Estimates from a network trained on simulations for possibly hypothetical materials (not calculations):

When PtGa2O4 (Fd-3m) (at 300 K) is calculated with ML-r2SCAN+U, the percentage of the inverse lifetime of heat-carrying phonons due to four-phonon collisions is 5.55.
We ran ML-r2SCAN on C8H10N2OS (P-1) (at 300 K) and found that its percentage of the inverse lifetime of heat-carrying phonons due to four-phonon collisions is 19.8.
When Ca5Al2P6 (Pbam, No. 55) (calculated at 300 K) is calculated with ML-r2SCAN, the percentage of the inverse lifetime of heat-carrying phonons due to four-phonon collisions is 5.09.
When Ba2MnAs2 (Ibam) (at 300 K) is calculated with ML-r2SCAN+rVV10, the percentage of the inverse lifetime of heat-carrying phonons due to four-phonon collisions is 6.2.
We ran ML-r2SCAN+U on Ca5Cr3O12Br (P63, No. 173) (calculated at 300 K) and found that its percentage of the inverse lifetime of heat-carrying phonons due to four-phonon collisions is 14.0.
We ran ML-r2SCAN on Ba3SrTa2Al2O12 (P63) (at 300 K) and found that its percentage of the inverse lifetime of heat-carrying phonons due to four-phonon collisions is 6.0.
When ordered MgGeAs1.5P0.5 (C2, No. 5) (calculated at 300 K) is calculated with ML-r2SCAN+rVV10, the percentage of the inverse lifetime of heat-carrying phonons due to four-phonon collisions is 8.0.
We ran ML-r2SCAN on AuCrS4 (P2/m, No. 10) (calculated at 300 K) and found that its percentage of the inverse lifetime of heat-carrying phonons due to four-phonon collisions is 5.07.